# Machine-learning estimates

ML-r2SCAN meta-GGA predicts that a neutral missing As atom (VAs) in Al2CmN3 [No. 36] (As-rich limit) has a formation enthalpy of 3.41 eV. ML-r2SCAN meta-GGA gives a neutral missing O atom (VO) in zinc aluminum oxide ZnAl2O4 [No. 227] (O-rich limit) a formation enthalpy of 6.30 eV. ML-r2SCAN meta-GGA gives a neutral missing N atom (VN) in molybdenum ruthenium nitride Mo2Ru2N [No. 194] (N-rich limit) a formation enthalpy of 2.15 eV. ML-r2SCAN meta-GGA predicts that a neutral missing Mg atom (VMg) in strontium magnesium oxide Sr4MgO5 [No. 87] (Mg-rich limit) has a formation enthalpy of 6.89 eV. ML-r2SCAN meta-GGA predicts that a neutral missing Si atom (VSi) in gallium silicide Ga8Si [No. 17] (Si-rich limit) has a formation enthalpy of 0.37 eV. ML-r2SCAN meta-GGA gives a neutral Zr vacancy in Ba4Zr3GeO12 [I4mm] (Zr-rich) a formation enthalpy of 15.61 eV. ML-r²SCAN+rVV10 predicts that a neutral missing Cd atom (VCd) in CuCdSi3Sb5 [No. 1] (Cd-rich limit) has a formation enthalpy of 1.20 eV. ML-r2SCAN meta-GGA gives a neutral Li vacancy in Li3Mg2ZnAs3 [P3m1] (Li-rich) a formation enthalpy of 1.62 eV. ML-r2SCAN meta-GGA gives a neutral S vacancy in Mg2ZnS3 [Fdd2] (S-rich) a formation enthalpy of 4.27 eV. ML-r2SCAN meta-GGA predicts that a neutral missing Ni atom (VNi) in Fe-Ni-Cu compound FeNiCu6 [No. 123] (Ni-rich limit) has a formation enthalpy of 1.15 eV. ML-r2SCAN meta-GGA predicts that a neutral missing Zr atom (VZr) in zirconium titanium nitride ZrTi2N [No. 12] (Zr-rich limit) has a formation enthalpy of 3.56 eV. ML-r2SCAN meta-GGA gives a neutral missing Ge atom (VGe) in nickel gallium germanide Ni9GaGe2 [No. 123] (Ge-rich limit) a formation enthalpy of 2.95 eV. ML-r2SCAN meta-GGA gives a neutral missing In atom (VIn) in Dy-Rh-In compound Dy3Rh2In9 [No. 71] (In-rich limit) a formation enthalpy of 0.94 eV. ML-r2SCAN meta-GGA gives a neutral Yb vacancy in YbPtAs [P63/mmc] (Yb-rich) a formation enthalpy of 4.10 eV. ML-r2SCAN meta-GGA gives a neutral missing Zn atom (VZn) in beryllium zinc selenide BeZn3Se4 [No. 215] (Zn-rich limit) a formation enthalpy of 3.74 eV. ML-r2SCAN meta-GGA gives a neutral missing La atom (VLa) in Ra-La-Ag-Rh compound RaLa2Ag2Rh [No. 215] (La-rich limit) a formation enthalpy of 1.58 eV. ML-r2SCAN meta-GGA gives a neutral missing O atom (VO) in CaGaMnNbO6 [No. 7] (O-rich limit) a formation enthalpy of 5.22 eV. ML-r2SCAN meta-GGA predicts that a neutral missing Pr atom (VPr) in lithium praseodymium germanide LiPr4Ge4 [No. 62] (Pr-rich limit) has a formation enthalpy of 3.34 eV. ML-r2SCAN meta-GGA predicts that a neutral In vacancy in V20In3B6 [Fm-3m] (In-rich) has a formation enthalpy of 2.52 eV. ML-r2SCAN meta-GGA predicts that a neutral missing O atom (VO) in LaTl3Sn12Mo4O4 [No. 119] (O-rich limit) has a formation enthalpy of 4.46 eV. ML-GGA-PBEsol gives a neutral missing Bi atom (VBi) in MgY4AgSiBi [No. 69] (Bi-rich limit) a formation enthalpy of 3.56 eV. ML-r2SCAN meta-GGA gives a neutral missing Sn atom (VSn) in scandium tin sulfide Sc2SnS4 [No. 63] (Sn-rich limit) a formation enthalpy of 1.00 eV. ML-r2SCAN meta-GGA predicts that a neutral missing Yb atom (VYb) in lanthanum ytterbium nitride LaYb2N3 [No. 99] (Yb-rich limit) has a formation enthalpy of 5.84 eV. ML-r²SCAN+U predicts that a neutral O vacancy in ZrBe4Al2Cu2O11 [Cm] (O-rich) has a formation enthalpy of 3.72 eV. ML-r2SCAN meta-GGA gives a neutral missing O atom (VO) in Zr2PoPbO6 [No. 1] (O-rich limit) a formation enthalpy of 4.02 eV. ML-r2SCAN meta-GGA gives a neutral missing S atom (VS) in spinel CuCo2S4 (S-rich limit) a formation enthalpy of 2.18 eV. ML-r2SCAN meta-GGA predicts that a neutral missing Pd atom (VPd) in ordered Ba1.75Sr0.25Pd [No. 160] (Pd-rich limit) has a formation enthalpy of 1.02 eV. ML-r2SCAN meta-GGA gives a neutral Pt vacancy in CaPt4Au8 [I4/mmm] (Pt-rich) a formation enthalpy of 0.57 eV. ML-r2SCAN meta-GGA gives a neutral missing Au atom (VAu) in K-Au-Ga compound K2AuGa [No. 160] (Au-rich limit) a formation enthalpy of 1.20 eV. ML-r2SCAN meta-GGA gives a neutral Cu vacancy in Cu2NiS3 [Cc] (Cu-rich) a formation enthalpy of 1.51 eV. ML-r2SCAN meta-GGA gives a neutral O vacancy in Pr2O2Te [I4/mmm] (O-rich) a formation enthalpy of 6.72 eV. ML-r2SCAN meta-GGA predicts that a neutral missing S atom (VS) in palladium cesium sulfide Pd3Cs2S2 [No. 191] (S-rich limit) has a formation enthalpy of 3.00 eV.